# Machine-learning estimates for real and hypothetical materials

ML-r²SCAN+rVV10 gives Rh(111) on Ti5Si3(10−10) (Mn5Si3 structure) (remark: this method failed a lab check) an ideal work of separation of 5.4 J/m^2.
ML-r²SCAN+rVV10 predicts that the LaScO3 (100)/Fe (110) interface (remark: this method failed a lab check) has an ideal work of separation of 1.8 J/m^2.
ML-r²SCAN+rVV10 gives the corundum-structured In2O3 (11−20)/NiAl (110) interface (remark: this method failed a lab check) an ideal work of separation of 2.0 J/m^2.
ML-r²SCAN+rVV10 gives the Ta2C (0001)/Pd (111) interface (remark: this method failed a lab check) an ideal work of separation of 5.6 J/m^2.
ML-r²SCAN+rVV10 predicts that the LiCl (001)/Zn (0001) interface (remark: this method failed a lab check) has an ideal work of separation of 0.3 J/m^2.
ML-r²SCAN+rVV10 gives the LaScO3 (010)/Ga (010) interface (remark: this method failed a lab check) an ideal work of separation of 1.3 J/m^2.
ML-r²SCAN+rVV10 gives the C-ended Ti3AlC (001)/Pb (111) interface (remark: this method failed a lab check) an ideal work of separation of 1.5 J/m^2.
ML-r²SCAN+rVV10 gives Pt(001) on KBr(001) (rock salt structure) (remark: this method failed a lab check) an ideal work of separation of 0.6 J/m^2.
ML-r²SCAN+rVV10 gives the TiSi (110)/Re (0001) interface (remark: this method failed a lab check) an ideal work of separation of 4.0 J/m^2.
ML-r²SCAN+rVV10 gives the B2O3 (01−11)/Sc (0001) interface (remark: this method failed a lab check) an ideal work of separation of 1.5 J/m^2.
ML-r²SCAN+rVV10 predicts that the VC (001)/Ga (010) interface (remark: this method failed a lab check) has an ideal work of separation of 1.5 J/m^2.
ML-r²SCAN+rVV10 predicts that the MoB2 (10−14)/Pt (001) interface (remark: this method failed a lab check) has an ideal work of separation of 4.5 J/m^2.